Estimates for ideal, clean interfaces

At the surrogate r2SCAN+rVV10 level, NbIr(100) (P4/mmm) on top of Ni2Ge(100) (Pnma) shows a work of separation of 4.5 J/m².